Learned estimates of DFT results for materials that may not exist.

According to ML-r²SCAN with HSE06 band edges, Se on O's site in Ac14ZrSe7O16 (P21) (remark: further charges may be stable) has a transition level above valence band (+1/0) of 0.50 eV. At the ML-r²SCANh level, Lu1 Rb1 S3 Zn1 (Cmcm, orthorhombic) shows an electronic permittivity of 4.31. At the ML-r²SCAN with hybrid band edges level, the a-B0.6Al0.4O0.91N0.39–AlGaAs2 interface (remark: a learned potential made the glass; this method failed a lab check) shows an electron barrier of 2.31 eV. According to ML-r²SCAN+rVV10 with HSE06 band edges, CaHBr(001) (P4/nmm)/GaAs(110) (F-43m) has a valence offset (film less substrate) of -2.18 eV. At the ML-r²SCAN+rVV10 with HSE06 band edges level, Ru(0001) (P63/mmc)/Pb2ZrTiO6(110) (I4mm) [perovskite (100)] (remark: this method failed a lab check) shows an electron barrier of 1.05 eV. At the ML-r²SCAN with hybrid band edges level, the a-Sm0.9Hf0.1O1.55–SiGe3 interface (remark: a learned potential made the glass; this method failed a lab check; 4f levels left out) shows an electron barrier of 2.16 eV. At the ML-r²SCAN with HSE06 band edges level, a vacant Ag site in Ag1 Ca1 P1 (P63/mmc, hexagonal) (remark: further charges may be stable) shows a transition level above valence band (0/-1) of 0.00 eV. According to ML-r²SCAN, a-Al21P3Si76 (remark: a learned potential made the glass; the modulus is about 15% above a fully relaxed glass's) has a Young's modulus of 99 GPa.